Surrogate-model predictions

[estimated r2SCAN+rVV10] Pnma LaGaO3(100)/F-43m DyNiSb(110) interface: work of separation = 1.46 J/m²
[estimated r2SCAN+rVV10] Fm-3m Al(111)/Pm-3m TbMg(110) interface: work of separation = 1.85 J/m²
[estimated r2SCAN+rVV10] Ag(001)–Sc-ended ScB2(11−21) interface (remark: this method has passed no lab check, and failed one on pairs that react): work of separation = 1.84 J/m²
[estimated r2SCAN+rVV10] Pnma Ru2Si(100)/P-6m2 MoC(11-20) interface: work of separation = 4.93 J/m²
[estimated r2SCAN+rVV10] C2/m Hf2Te(001) on Pm-3m SrTiO3(110) (remark: this method failed a lab check: work of separation): work of separation = 1.04 J/m²
[estimated r2SCAN+rVV10] Pm-3m ScAl3(111) on Pm-3m YPd3(100): work of separation = 3.74 J/m²
[estimated r2SCAN+rVV10] Pnma ZrGe(001)/P-3m1 Co2AlSi2(0001) interface: work of separation = 3.08 J/m²
[estimated r2SCAN+rVV10] CuPd(110)–ε-TaN-structured TaN(10−11) interface (remark: this method has passed no lab check, and failed one on pairs that react): work of separation = 3.17 J/m²
[estimated r2SCAN+rVV10] P4/mbm Mo3B2(110)/Fm-3m Al(110) interface: work of separation = 3.78 J/m²
[estimated r2SCAN+rVV10] R-3m Sr3P2O8(0001) on P63/mmc GaS(0001): work of separation = 0.28 J/m²
[estimated r2SCAN+rVV10] P21212 Pd7Se4(010) on P-4m2 CdZnTe2(112) [zincblende (110)] (remark: this method failed a lab check: work of separation): work of separation = 1 J/m²
[estimated r2SCAN+rVV10] I41/amd Sn(110)/R-3m Sr2NBr(10-14) interface (remark: this method failed a lab check: work of separation): work of separation = 0.87 J/m²
[estimated r2SCAN+rVV10] Fm-3m Xe(111)/Pnma Ca3SiO(110) interface: work of separation = 0.17 J/m²
[estimated r2SCAN+rVV10] P63mc MoN(11-20)/R-3c Zr3O(0001) interface: work of separation = 4.66 J/m²
[estimated r2SCAN+rVV10] P63/mmc Mg(10-11)/Pnma Sr2Ge(001) interface (remark: this method failed a lab check: work of separation): work of separation = 0.93 J/m²
[estimated r2SCAN+rVV10] P63/mcm Sc5Ge3(10-10) on Fm-3m Ac(110): work of separation = 1.74 J/m²